ML estimates for materials that may not exist (not calculations).

With ML-r²SCAN shifted to the HSE06 gap + SOC, we obtain for calcium dihydride in P3̄m1 a n (E ∥ c, λ = 589 nm) of 2.1.
With ML-DFT-r2SCAN, we obtain for GaRuPt₇Rh in P2₁3 a vibrational Helmholtz free energy at 1000 K of -451 meV atom⁻¹.